Machine-learning estimates for possibly hypothetical materials:

According to ML-r2SCAN shifted to the HSE06 gap, RhBiS (#4) has an onset of direct absorption at 1 per μm of 1.0 eV.
At the ML-r2SCAN shifted to the HSE06 gap level, Ca(OH)2 (hydrated lime) (#62) shows an onset of direct absorption at 1 per μm of 6.3 eV.
According to ML-r2SCAN+U shifted to the HSE06 gap, CeZrMg2O6 (R3) has an onset of direct absorption at 1 per μm of 4.2 eV.
According to ML-r2SCAN shifted to the HSE06 gap, LaSi3N5 (P212121) has an onset of direct absorption at 1 per μm of 4.9 eV.
At the ML-r2SCAN+rVV10 shifted to the HSE06 gap level, Sn(SeO4)2 (stannic selenate) (#12) shows an onset of direct absorption at 1 per μm of 4.8 eV.
At the ML-r2SCAN+U shifted to the HSE06 gap level, FeIn2(PO4)3 (C2) shows an onset of direct absorption at 1 per μm of 4.4 eV.
According to ML-r2SCAN shifted to the HSE06 gap, GaGeSiP (#160) has an onset of direct absorption at 1 per μm of 2.1 eV.
At the ML-r2SCAN+rVV10 shifted to the HSE06 gap level, MgCd(OH)2Cl2 (P3m1) shows an onset of direct absorption at 1 per μm of 4.9 eV.
According to ML-r2SCAN shifted to the HSE06 gap, Tl2Zn3RhF12 (#12) has an onset of direct absorption at 1 per μm of 1.9 eV.
According to ML-r2SCAN+U shifted to the HSE06 gap, CuMoF6 (#148) has an onset of direct absorption at 1 per μm of 1.5 eV.
At the ML-r2SCAN+rVV10 shifted to the HSE06 gap level, ordered Cs0.5K0.5Li2Sb (#25) shows an onset of direct absorption at 1 per μm of 1.8 eV.
At the ML-r2SCAN+rVV10 shifted to the HSE06 gap level, C8H8ClNO6 (P-1) shows an onset of direct absorption at 1 per μm of 4.1 eV.
At the ML-r2SCAN shifted to the HSE06 gap level, RbIn2GaF6 (#148) shows an onset of direct absorption at 1 per μm of 4.2 eV.
At the ML-r2SCAN+rVV10 shifted to the HSE06 gap level, N18H16 (#14) shows an onset of direct absorption at 1 per μm of 6.4 eV.
At the ML-r2SCAN+rVV10 shifted to the HSE06 gap level, CuPuCl6 (#148) shows an onset of direct absorption at 1 per μm of 2.1 eV.
At the ML-r2SCAN+rVV10 shifted to the HSE06 gap level, HgGaAsBr2 (Fddd) shows an onset of direct absorption at 1 per μm of 2.5 eV.
At the ML-r2SCAN shifted to the HSE06 gap level, TiCu2S2O2 (#2) shows an onset of direct absorption at 1 per μm of 1.1 eV.
According to ML-r2SCAN shifted to the HSE06 gap, K3Ba(CO3)(PO4) (#11) has an onset of direct absorption at 1 per μm of 7.0 eV.
According to ML-r2SCAN+rVV10 shifted to the HSE06 gap, HgZn3Cl8 (P-3m1) has an onset of direct absorption at 1 per μm of 4.3 eV.
At the ML-r2SCAN shifted to the HSE06 gap level, Rb3Ca(PS4)2 (C2/m) shows an onset of direct absorption at 1 per μm of 3.1 eV.
According to ML-r2SCAN shifted to the HSE06 gap, YMgInSe2S2 (#14) has an onset of direct absorption at 1 per μm of 2.7 eV.
According to ML-r2SCAN+rVV10 shifted to the HSE06 gap, C16H20Cr2HgN2O22 (#2) has an onset of direct absorption at 1 per μm of 3.0 eV.
At the ML-r2SCAN+rVV10 shifted to the HSE06 gap level, Fr2ReBr5F (#107) shows an onset of direct absorption at 1 per μm of 3.2 eV.
At the ML-r2SCAN+rVV10 shifted to the HSE06 gap level, C15H13P3Co5 (P-1) shows an onset of direct absorption at 1 per μm of 2.1 eV.